Estimates from a network trained on simulations for possibly hypothetical materials (not first-principles results)

ML-r2SCAN+rVV10 run on Ccce AuSn4(010) on Ima2 Ba2In2O5(100) (remark: this method failed a lab check) finished: work of separation = 1.93 J/m^2
ML-r2SCAN+rVV10 run on P63mc BeO(11-20) on I4/mmm Sr2TiO4(110) (remark: this method failed a lab check) finished: work of separation = 1.15 J/m^2